Machine-learning estimates, not calculations

We ran estimated r²SCAN+rVV10 on Pnma iridium monosilicide (011) on Fm-3m magnesium sulfide (100) (remark: this method failed a lab check: work of separation) and found that its work of separation is 0.97 J/m2.
We ran estimated r²SCAN+rVV10 on I4/mmm HfH2(101) on Fm-3m CaS(100) (remark: this method failed a lab check: work of separation) and found that its work of separation is 0.73 J/m2.
We ran estimated r²SCAN+rVV10 on P-3m1 ZrTe2(0001) on P-3m1 SrMg2As2(10-11) (remark: this method failed a lab check: work of separation) and found that its work of separation is 0.43 J/m2.
When P2/c ScTaO4(110) on P42/nmc HfO2(100) is calculated with estimated r²SCAN+rVV10, the work of separation is 2.95 J/m2.
We ran estimated r²SCAN+rVV10 on Rh(001) on HfSi2(111) (C49 structure) (remark: this method has passed no lab check, and failed one on pairs that react) and found that its work of separation is 5.12 J/m2.
We ran estimated r²SCAN+rVV10 on Cmcm YGe(010) on P42/mnm CoGa3(111) and found that its work of separation is 2.04 J/m2.
When I4/m Ba2CaWO6(112) on Pnma LaInO3(001) is calculated with estimated r²SCAN+rVV10, the work of separation is 2.49 J/m2.
When P41212 Ti5Si4(101) on P4132 Mo3Al2C(100) is calculated with estimated r²SCAN+rVV10, the work of separation is 4.82 J/m2.
When C2/m TaAs2(20-1) on Cmcm KCuO2(010) is calculated with estimated r²SCAN+rVV10 (remark: this method failed a lab check: work of separation), the work of separation is 0.34 J/m2.
When P4mm lead titanate (100) on R-3m NaInSe2(10-14) is calculated with estimated r²SCAN+rVV10, the work of separation is 1.12 J/m2.
We ran estimated r²SCAN+rVV10 on I4/mmm hafnium dihydride (112) on I-42m V3S(110) and found that its work of separation is 3.02 J/m2.
We ran estimated r²SCAN+rVV10 on Fm-3m nickel(111) on Pa-3 ruthenium diselenide (100) (remark: this method failed a lab check: work of separation) and found that its work of separation is 2.39 J/m2.
We ran estimated r²SCAN+rVV10 on P-6m2 molybdenum phosphide (10-10) on P4/mmm titanium aluminide (001) and found that its work of separation is 4.98 J/m2.
We ran estimated r²SCAN+rVV10 on P6/mmm LaZn5(11-21) on Cmcm CsCuO(100) (remark: this method failed a lab check: work of separation) and found that its work of separation is 0.85 J/m2.
We ran estimated r²SCAN+rVV10 on Cmcm HfGe2(010) on Cmc21 Ca3Ti2O7(100) (remark: this method failed a lab check: work of separation) and found that its work of separation is 2.35 J/m2.
When Fm-3m dirhodium phosphide (111) on Cmc21 aluminum tetraoxycarbide (110) is calculated with estimated r²SCAN+rVV10 (remark: this method failed a lab check: work of separation), the work of separation is 0.85 J/m2.
When P63mc zinc sulfide (10-10) on R-3m RbSmSe2(0001) is calculated with estimated r²SCAN+rVV10, the work of separation is 0.26 J/m2.
We ran estimated r²SCAN+rVV10 on Fm-3m calcium(111) on Fm-3m hafnium oxide (111) (remark: this method failed a lab check: work of separation) and found that its work of separation is 0.96 J/m2.
We ran estimated r²SCAN+rVV10 on strontium(111)/lithium tantalate (11−20) (remark: this method failed a lab check: a work of adhesion's change between two substrates) and found that its work of separation is 1.42 J/m2.
When R-3m bismuth(0001) on Fm-3m cadmium fluoride (110) is calculated with estimated r²SCAN+rVV10 (remark: this method failed a lab check: work of separation), the work of separation is 0.5 J/m2.
When F-43m TiPtGe(110) on Pnma LaYO3(100) is calculated with estimated r²SCAN+rVV10, the work of separation is 2.56 J/m2.
When Pnnm nickel diantimonide (110) on Pnma platinum monogermanide (001) is calculated with estimated r²SCAN+rVV10, the work of separation is 1.86 J/m2.
We ran estimated r²SCAN+rVV10 on Rh(111) on B-ended MoB2(0001) (rhombohedral MoB2 structure) (remark: this method has passed no lab check, and failed one on pairs that react) and found that its work of separation is 4.8 J/m2.
We ran estimated r²SCAN+rVV10 on P63/mmc technetium(0001) on I-42m copper zinc germanium selenide (101) (remark: this method failed a lab check: work of separation) and found that its work of separation is 2.58 J/m2.